Neural-network predictions (not first-principles results):

With ML-r2SCAN+rVV10 with HSE06 band edges, we obtain for I41/a CaWO4(001) on R-3m Bi2Te2S(0001) a valence band offset (film relative to the substrate) of -3.17 eV.
With ML-r2SCAN+rVV10 with HSE06 band edges, we obtain for a cubic Ca₂Nb₂O₇(110)/trigonal HfS₂(0001) stack a valence band offset (film relative to the substrate) of 0.68 eV.
Calculations on F-43m InP(110) on Pnma P2O5(100) with ML-r2SCAN+rVV10 with HSE06 band edges yield a valence band offset (film relative to the substrate) of 5.62 eV.
With ML-r2SCAN+rVV10 with HSE06 band edges, we obtain for a cubic Li₂O(111)/cubic In₂O₃(100) stack, coincidence cell 2 a valence band offset (film relative to the substrate) of 0.87 eV.
Calculations on a trigonal SrMg₂N₂(0001)/hexagonal BeO(0001)A stack with ML-r2SCAN+rVV10 with HSE06 band edges yield a valence band offset (film relative to the substrate) of 3.46 eV.
With ML-r2SCAN+rVV10 with HSE06 band edges, we obtain for a rhombohedral Cr₂O₃(0001)/orthorhombic Tl₂BeF₄(100) stack a valence band offset (film relative to the substrate) of 1.01 eV.
With ML-r2SCAN+rVV10 with HSE06 band edges, we obtain for a trigonal MgBr₂(0001)/orthorhombic Sc₂S₃(001) stack a valence band offset (film relative to the substrate) of -2.38 eV.
Calculations on a cubic ZnSe₂(100)/tetragonal CuGaSe₂(101) stack with ML-r2SCAN+rVV10 with HSE06 band edges yield a valence band offset (film relative to the substrate) of -0.03 eV.
Calculations on a trigonal Li₂ZrF₆(101̄0)/hexagonal SrAgP(101̄4) stack, coincidence cell 2 with ML-r2SCAN+rVV10 with HSE06 band edges yield a valence band offset (film relative to the substrate) of -7.25 eV.
With ML-r2SCAN+rVV10 with HSE06 band edges, we obtain for P42/n Ag4SiO4(110) on F-43m TiPtGe(110) a valence band offset (film relative to the substrate) of -1.12 eV.
Calculations on a cubic MgSc₂S₄(100)/cubic ScAuSn(110) stack with ML-r2SCAN+rVV10 with HSE06 band edges yield a valence band offset (film relative to the substrate) of -2.33 eV.
Calculations on a cubic ZnTe(100)/hexagonal MoTe₂(0001) stack with ML-r2SCAN+rVV10 with HSE06 band edges yield a valence band offset (film relative to the substrate) of 0.59 eV.
Calculations on Pnma Ca2Sn(001) on P-3m1 La2O3(0001), fit 3 with ML-r2SCAN+rVV10 with HSE06 band edges yield a valence band offset (film relative to the substrate) of 4.14 eV.
Calculations on an orthorhombic Sr₃GeO(010)/orthorhombic La₃TaO₇(100) stack with ML-r2SCAN+rVV10 with HSE06 band edges yield a valence band offset (film relative to the substrate) of 3.90 eV.
With ML-r2SCAN+rVV10 with HSE06 band edges, we obtain for a tetragonal InGaP₂(112) [zincblende (110)]/cubic CdTe(110) stack a valence band offset (film relative to the substrate) of 0.12 eV.
Calculations on a cubic SiC₂N₄(100)/cubic Si(110) stack with ML-r2SCAN+rVV10 with HSE06 band edges yield a valence band offset (film relative to the substrate) of -2.13 eV.